Surrogate-model predictions

[ML-r²SCAN] La3Cu2Al7 (R-3m), (10-14) surface: vacuum work function = 3.38 eV
[ML-r2SCAN+rVV10] a-As15S56Sb4Se25 (remark: a learned potential made the glass): elastic modulus = 12.2 GPa